{"formula": "Mn", "sg": "Fm-3m", "case": "dilute-limit Ti incorporation", "xc": "ML-r2SCAN meta-GGA", "solution energy E_sol (elemental solute reference) [eV]": -0.37}
{"formula": "melt-quenched amorphous Si22.1Ca19Al3.1O31.2N24.5", "xc": "ML-r2SCAN+rVV10", "remark": "a learned potential made the glass", "density (d) [g/cm^3]": 2.92}
{"formula": "MgY2As2Te", "sg": "Immm", "xc": "ML-r2SCAN meta-GGA", "shear modulus [GPa]": 41.5}
{"formula": "Ag2ZnSiSeS3", "sg": "I-4", "xc": "ML-GW (G₀W₀@r2SCAN)", "predicted energy gap [eV]": 2.63}
{"formula": "melt-quenched amorphous Te-Ga-Sb (17 at.% Ga and 10 at.% Sb, balance Te)", "xc": "an ML model of a learned potential", "mass per unit volume [g/cm^3]": 5.62}
{"formula": "Tl3NbO4", "sg": "P63", "case": "Tl vacancy hopping, ion charge: 1, path: the easiest", "xc": "ML-r2SCAN on a learned potential's paths", "barrier height for migration [eV]": 0.32}
{"formula": "Pd7Se2 (001) (P21/c)/TeMo2O8 (001) (C2/c)", "xc": "ML-r2SCAN+rVV10", "remark": "this method failed a lab check", "work of separation per unit area [J/m²]": 0.74}
{"formula": "CaAu2O4", "sg": "I41/a", "case": "Cl_O", "xc": "ML-DD-RSH-CAM", "remark": "further charges may be stable", "acceptor level (0/−) above Ev [eV]": 3.51}
{"formula": "V3GaC(011) slab", "sg": "Cmcm", "xc": "ML-GGA-PBEsol", "workfunction [eV]": 4.18}
{"formula": "ordered Sb2Se1.5S1.5", "sg": "Pmc21", "case": "F_S, growth conditions most conducive to defect formation", "xc": "ML-r2SCAN+rVV10 with HSE06 band edges", "remark": "further charges may be stable", "defect formation energy E^f for a mid-gap Fermi level [eV]": 0.28}
{"formula": "Sm2TeS2", "sg": "Immm", "xc": "ML-r2SCAN+rVV10", "electron effective mass [m0]": 0.51}
{"formula": "junction between SrxPb1−xHfO3 (x = 0.5) and BaZrxTi1−xO3 (x = 0.25), coherently strained to (001)-oriented Ba0.5Sr0.5TiO3", "xc": "an ML model of a dielectric-dependent hybrid + spin-orbit coupling", "remark": "this method failed a lab check", "valence band discontinuity ΔEv (positive if higher in Sr0.5Pb0.5HfO3) [eV]": 0.83}
{"formula": "Lu(BH4)3", "sg": "Fm-3c", "xc": "ML-r2SCAN meta-GGA", "shear modulus [GPa]": 18.6}
{"formula": "SrGd2O4 (001) (Pnma)/AlP (110) (F-43m)", "xc": "ML-r2SCAN+rVV10 with HSE06 band edges", "remark": "4f levels left out", "valence band discontinuity ΔEv (positive if higher in SrGd2O4) [eV]": -1.82}
{"formula": "RuAl (110)–Sc2O3 (110) interface", "xc": "ML-r2SCAN+rVV10", "remark": "this method failed a lab check", "interface separation energy [J/m²]": 1.38}
{"formula": "Ta6C5", "sg": "P3112", "case": "Ta vacancy hopping, path: the easiest", "xc": "ML-r2SCAN on a learned potential's paths", "barrier height for migration [eV]": 4.40}